# Approximate values from a learned model for real and hypothetical materials (not first-principles results)

[ML-HSE06 + spin-orbit coupling] Zn0.6875Cd0.3125Se–GaAs heterointerface, coherently strained to (001)-oriented GaAs (remark: this method failed a lab check): conduction band offset ΔE_c (positive if lower in Zn0.6875Cd0.3125Se) = 0.18 eV
[ML-DFT (r2SCAN)] Li4CdZnS4 in P-42m: incompressibility = 52 GPa
[ML-DFT-LDA] Zr6VCrO2 in P6422, (11-21) face: work function φ = 3.79 eV
[ML-r2SCAN+rVV10] V-terminated V2AlC (0001)/Pt (111) interface (remark: this method failed a lab check): ideal work of separation = 6.10 J/m^2